These calculated values have been blurred a little, so none is exact

m-HfO2, Ca_Hf-La_Hf complex | approximate HSE06 (remark: the host may rearrange around Ca_Hf–La_Hf(0); the host may rearrange around Ca_Hf–La_Hf(-1)) | E(0/-1) − E_VBM 1.43 eV